Rough figures, taken from calculations and perturbed at random.

The complex binding energy (C_{O}′ + C_{O}′ ⇌ (C_{O}–C_{O})′′, energy cost of separating the pair) for a nearest-neighbor C_{O}–C_{O} pair in low quartz (silica) (remark: C_O–C_O(-2) has rearranged away from the named sites), according to approximate HSE06, is 1.99 eV.
Density functional theory with approximate HSE06 puts the complex binding energy (Fermi level at the host's own trapped hole's level, energy cost of separating the pair) for Al on Hf's site next to Ta on Hf's site in HfO2 (Pca21) (remark: the host may rearrange around Al_Hf(+1)) at 0.30 eV.
The approximate HSE06 value of the complex binding energy (Fermi level at the host's own trapped hole's level, energy cost of separating the pair) for a nearest-neighbor Al_{Ga}–Gaᵢ pair in beta-gallium oxide is about 0.34 eV.
Going by approximate HSE06, the complex binding energy (Ge_{La}• + Oᵢ× ⇌ (Ge_{La}–Oᵢ)•, energy cost of separating the pair) for Ge on La's site next to interstitial O in hexagonal La2O3 (P-3m1) should be -0.35 eV.
Question: For a nearest-neighbor C_{P}–Se_{P} pair in InP (indium phosphide), what is the complex binding energy (E_F = E_v + E_g/2, energy cost of separating the pair) in approximate HSE06? Answer: 0.28 eV.
Entry for a nearest-neighbor O_{P}–V_{P} pair in InP (indium phosphide) (remark: the host may rearrange around O_P–v_P(0)): approximate r2SCAN complex binding energy (O_{P}• + V_{P}′ ⇌ (O_{P}–V_{P})×, energy cost of separating the pair) = about 0.73 eV.
The complex binding energy (Al_{Zr}• + Y_{Hf}× ⇌ (Al_{Zr}–Y_{Hf})•, energy cost of separating the pair) for Al on Zr's site next to Y on Hf's site in HfZrO4 (Pc, an ordered alloy) (remark: the host may rearrange around Al_Zr–Y_Hf(+1); the host may rearrange around Al_Zr(+1)), according to approximate HSE06, is about 1.25 eV.
The short answer is that the approximate PBE0 complex binding energy (Nb_{Hf}′ + Hᵢ′ ⇌ (Nb_{Hf}–Hᵢ)′′, energy cost of separating the pair) for a nearest-neighbor Nb_{Hf}–Hᵢ pair in monoclinic hafnium oxide (P2₁/c, No. 14) is -0.73 eV.
For a nearest-neighbor Y_{Hf}–Hᵢ pair in monoclinic hafnium oxide, the complex binding energy (Y_{Hf}′ + Hᵢ• ⇌ (Y_{Hf}–Hᵢ)×, energy cost of separating the pair) expected from approximate HSE06 is about 0.04 eV.
